Values estimated by a neural network (not simulated directly).

| Compound | Theory | Remark | Electron injection barrier [eV] |
|---|---|---|---|
| film of ScIn3 on AlGaAs2(001) | ML-r²SCAN with HSE06 band edges | this method failed a lab check | 0.58 |
| film of YZn12 on O-terminated diamond(100) | ML-r²SCAN with HSE06 band edges | this method failed a lab check | 3.76 |
| film of YIn3 on 4H-SiC(000-1) | ML-r²SCAN with HSE06 band edges | this method failed a lab check | 2.31 |
| film of Mg2Au on 6H-SiC(000-1) | ML-r²SCAN with HSE06 band edges | this method failed a lab check | 1.24 |
| film of MgCu2 on InAlAs2(110) | ML-r²SCAN with HSE06 band edges | this method failed a lab check | 0.45 |
| Ni on Si(110) | ML-r²SCAN with HSE06 band edges | this method failed a lab check | 0.54 |
| Y5Ge3 on 6H-SiC(0001) | ML-r²SCAN with HSE06 band edges | this method failed a lab check | 0.83 |
| film of Ta5Sb4 on AlN(0001) | ML-r²SCAN with HSE06 band edges | this method failed a lab check | 2.14 |
| VIr on AlGaN2(10-10) | ML-r²SCAN with HSE06 band edges | this method failed a lab check | 1.78 |
| LaPt5 on Si(110), with segregated Te | ML-r²SCAN with HSE06 band edges | this method failed a lab check | 0.48 |
| film of ReB2 on c-BN(001) | ML-r²SCAN with HSE06 band edges | this method failed a lab check | 2.91 |
| ZrRuSi on 4H-SiC(000-1) | ML-r²SCAN with HSE06 band edges | this method failed a lab check | 1.38 |
| film of Pd3P on Cd2SeTe(110) | ML-r²SCAN with HSE06 band edges | this method failed a lab check | 0.05 |
| film of Zr2Si on AlN(0001) | ML-r²SCAN with HSE06 band edges | this method failed a lab check | 2.48 |
| film of Er3Si5 on ZnO(10-10) | ML-r²SCAN with HSE06 band edges | this method failed a lab check; 4f levels left out | -0.40 |
| film of ScPt3 on diamond(100) | ML-r²SCAN with HSE06 band edges | this method failed a lab check | 4.36 |